barium mercury hafnium selenide BaHgHfSe4 [Pnma]
functional: ML-DFT-r2SCAN
atomic volume: 28.7 Å^3/atom

CsBNb2O7 [P4/mmm]
functional: ML-DFT-r2SCAN
hole effective mass m_h* in the (001) plane: 3.3 m₀

Li2CaGeO4 [I-42m], Cl_O defect
functional: ML-DD-RSH-CAM
remark: further charges may be stable
acceptor level (0/−) below E_c: 1.98 eV

copper hafnium tin sulfide Cu2HfSn2S5 [C2/m]
functional: ML-DFT-r2SCAN
band center of the strongest IR absorption: 137 cm^-1

Y2PdPt intermetallic [Pmn2_1]
functional: ML-DFT-r2SCAN
elastic constant C44: 37.6 GPa

Ca3Au2Nb intermetallic [P4/mmm]
functional: ML-DFT-r2SCAN
imaginary part of the interband dielectric function at 1.25 eV: 24.1

strontium rhenium oxide Sr2ReO6 [Pmmm]
functional: ML-DFT-r2SCAN
atomic volume: 14.1 Å^3/atom

YMnNi6 intermetallic [P4/mmm]
functional: ML-DFT-r2SCAN
figure of merit ρλ along the optimal transport axis: 12.2 ×10⁻¹⁶ Ω m²

gallium niobium osmium sulfide GaNbOsS5 [P2_1/c]
functional: ML-r2SCAN+rVV10
atomic volume: 19.3 Å^3/atom

LaAu intermetallic [P2_1/m]
functional: ML-DFT-r2SCAN
worst-axis ρ_0λ: 21.8 ×10⁻¹⁶ Ω m²

ordered Mg0.125Zn0.875Te [F-43m], V_Mg^0 defect, under magnesium-rich conditions
functional: ML-r2SCAN+rVV10
formation energy without structural relaxation: 3.83 eV

PZrNbO6 [Pbcn]
functional: ML-r2SCAN+U shifted to the HSE06 gap
refractive index at a wavelength of 589 nm: 2.16